Estimated by a model fitted to DFT

sapphire (Al2O3), first-neighbour pair formed by an interstitial Fe atom and substitutional Nb on the Al site / ML-predicted HSE06 (remark: shallow levels aren't counted) / (+2/+1) level measured from the valence band maximum: 4.18 eV